Properties predicted by machine learning for possibly hypothetical materials (not first-principles results).

Q: What does ML-r2SCAN give for the (041) surface of Cs2TiI6 (Cmc21)?
A: The ionization potential is 5.91 eV.

Task: estimate the ML-r2SCAN+rVV10 result for monoclinic Si₃As₂Se₃(111̄) (C2).
Answer: ionization potential 5.56 eV

Q: What does ML-r2SCAN+rVV10 give for triclinic Ba₄Sm₈Mg₃ZnSe₂₀(001) (P1) (remark: 4f levels left out)?
A: The ionization potential is 5.31 eV.

Task: estimate the ML-r2SCAN result for the (010) surface of FeAl7Nb8O32 (P1).
Answer: ionization potential 7.29 eV